Predictions of a model fitted to DFT for real and hypothetical materials (not calculations)

Zr2Ti7Cr3N14 (Pmma) | ML-r²SCAN | formation energy -1.57 eV per atom
Cs3Zr2V5S18 (Cc, #9) | ML-r2SCAN+rVV10 | formation energy -1.28 eV per atom
Ta3VP4 (Pnnm, #58) | ML-r2SCAN+rVV10 | formation energy -0.95 eV per atom
CrZrSe3 (R-3) | ML-GGA-PBEsol | formation energy -0.85 eV per atom
Sc3ZrBi2 (F-43m) | ML-GGA-PBEsol | formation energy -0.43 eV per atom
CaYRuRh6 (C2/m) | ML-r²SCAN | formation energy -0.33 eV per atom
Sc3PdGa2 (P4/mmm, #123) | ML-r²SCAN | formation energy -0.75 eV per atom
Zr5Ga2O2 (Cmce, #64) | ML-r²SCAN | formation energy -1.57 eV per atom